Surrogate-model predictions

| Compound | Method | Remark | Interfacial work of separation [J/m²] |
|---|---|---|---|
| half-Heusler TmNiSb(110)/monoclinic TaON(100) interface | estimated r²SCAN+rVV10 | - | 1.53 |
| R-3c Zr3O(0001) on P-3m1 MgO2H2(0001) | estimated r²SCAN+rVV10 | this method failed a lab check: work of separation | 0.65 |
| cubic VH₂(110)/eulytite-type Bi₄Ge₃O₁₂(110) interface | estimated r²SCAN+rVV10 | this method failed a lab check: work of separation | 1.67 |
| β-W(100)/cubic LaPt₂(100) interface | estimated r²SCAN+rVV10 | - | 3.85 |
| tetragonal Ta₂Ni(110)/trigonal AlPO₄(0001) interface | estimated r²SCAN+rVV10 | this method failed a lab check: work of separation | 2.85 |
| R-3c LaCuO3(11-20) on I4/mmm VNi3(101) | estimated r²SCAN+rVV10 | - | 4.97 |
| h-YInO₃(101̄0)/cubic ScNiSb(100) interface | estimated r²SCAN+rVV10 | - | 1.86 |
| orthorhombic Hf₃AlN(001)/monoclinic Ni₃Sn₄(001) interface | estimated r²SCAN+rVV10 | - | 2.79 |
| C54-structured TiSi₂(010) covered by Ni(111) | estimated r²SCAN+rVV10 | this method has passed no lab check, and failed one on pairs that react | 4.11 |
| Im-3m Cr(110) on P63/mmc TiSe(10-10) | estimated r²SCAN+rVV10 | - | 2.34 |
| hexagonal Sc₂O₂S(0001)/rhombohedral CdCN₂(011̄2) interface | estimated r²SCAN+rVV10 | - | 0.62 |
| orthorhombic FeAl₆(001)/pyrochlore Bi₂Ru₂O₇(111) interface | estimated r²SCAN+rVV10 | - | 3.31 |